Estimates, from a fitted model

ML-estimated band gap E_g [eV]:
NaFe$_2$Bi$_{0.94}$Sb$_{0.06}$O$_5$ 1.9
O$_7$RbSe$_2$Ta 4.5
Sb$_{0.55}$IBi$_{0.45}$Se 1.4
AlF$_3$H$_6$O$_2$Se (space group #57) 5.6
S$_6$Ti$_2$Zr 0.9
Sr$_{0.25}$Ca$_{0.75}$NbNO$_2$ 2.2
As$_2$F$_{15}$FeZn 4.4
PbMgTeF 1.3